Learned estimates of DFT results for real and hypothetical materials.

When a Cr contact on ZnO(000-1) is calculated with ML-r²SCAN with HSE06 band edges (remark: this method failed a lab check), the electron barrier is -0.09 eV.
We ran ML-r²SCAN with HSE06 band edges on a TaSi2 contact on H-terminated diamond(110) (remark: this method failed a lab check) and found that its electron barrier is 4.91 eV.
When RhAs on GaN(0001) is calculated with ML-r²SCAN with HSE06 band edges (remark: this method failed a lab check), the electron barrier is 0.92 eV.
When a Sc5Pb3 contact on Si(001) is calculated with ML-r²SCAN with HSE06 band edges (remark: this method failed a lab check), the electron barrier is 0.11 eV.
When a ScAs contact on AlN(10-10) is calculated with ML-r²SCAN with HSE06 band edges (remark: this method failed a lab check), the electron barrier is 2.54 eV.
We ran ML-r²SCAN with HSE06 band edges on HfRh on diamond(001) (remark: this method failed a lab check) and found that its electron barrier is 4.21 eV.
We ran ML-r²SCAN with HSE06 band edges on a TaRu contact on CdTe(001) (remark: this method failed a lab check) and found that its electron barrier is 0.44 eV.
When a Pt3Te4 contact on Ge(001) is calculated with ML-r²SCAN with HSE06 band edges (remark: this method failed a lab check), the electron barrier is 0.70 eV.